Estimates from a network trained on simulations for materials that may not exist (not calculations):

| crystal | method | remark | electron barrier [eV] |
|---|---|---|---|
| Pm-3m TmTl(100) on I4mm BaSrTi2O6(100) [perovskite (110)], fit 2 | ML-r²SCAN+rVV10 with HSE06 band edges | this method failed a lab check; 4f levels left out | 0.06 |
| P42/mnm V8N(210) on Fm-3m CaO(100) | ML-r²SCAN+rVV10 with HSE06 band edges | this method failed a lab check | 0.97 |
| Cr3C2(001) [Pnma]/Ba3V2O8(0001) [R-3m] Schottky contact | ML-r²SCAN+rVV10 with HSE06 band edges | this method failed a lab check | 0.58 |
| Ba3SnO(100) [Pm-3m]/Bi4Si3O12(100) [I-43d] Schottky contact | ML-r²SCAN+rVV10 with HSE06 band edges | this method failed a lab check | 1.68 |
| Pd4Se(001) [P-421c]/AlP(110) [F-43m] Schottky contact | ML-r²SCAN+rVV10 with HSE06 band edges | this method failed a lab check | 0.91 |
| WSi2(001) [I4/mmm]/CaPtF6(01-12) [R-3] Schottky contact | ML-r²SCAN+rVV10 with HSE06 band edges | this method failed a lab check | 1.22 |
| I4/mcm TiSb2(101) on P63/mmc CuScO2(10-10) | ML-r²SCAN+rVV10 with HSE06 band edges | this method failed a lab check | 1.48 |
| YP(100) [Fm-3m]/AlGaN2(100) [Pmc21] [wurtzite (11-20)] Schottky contact, coincidence cell 2 | ML-r²SCAN+rVV10 with HSE06 band edges | this method failed a lab check | 2.00 |